Estimated by a model fitted to DFT

Within estimated r²SCAN+rVV10, Pm-3n V3Ge(100) on Pm-3n V3Sn(100) is found to have an ideal work of separation (W_sep) of 4.96 J/m². Within estimated r²SCAN+rVV10, hexagonal MgB2(0001) grown on cubic LiZnP(110) (remark: this method failed a lab check: work of separation) is found to have an ideal work of separation (W_sep) of 2.11 J/m². cubic BaF2(110) grown on cubic ZnGa2O4(100) was studied in estimated r²SCAN+rVV10, where its ideal work of separation (W_sep) equals 0.98 J/m². Within estimated r²SCAN+rVV10, P6/mmm YGa2(0001) on P21/m HfS3(001) (remark: this method failed a lab check: work of separation) is found to have an ideal work of separation (W_sep) of 2.75 J/m². cubic TmAu(110) grown on cubic Cu(110) was studied in estimated r²SCAN+rVV10, where its ideal work of separation (W_sep) equals 3.03 J/m². P4/nmm CaHBr(001) on Pm-3m TlBr(110) was studied in estimated r²SCAN+rVV10, where its ideal work of separation (W_sep) equals 0.24 J/m². Pm-3m NdCd(110) on Fm-3m Rh2P(111) was studied in estimated r²SCAN+rVV10, where its ideal work of separation (W_sep) equals 2.93 J/m². tetragonal TaRu(101) grown on tetragonal Ti5Se4(110) was studied in estimated r²SCAN+rVV10, where its ideal work of separation (W_sep) equals 2 J/m².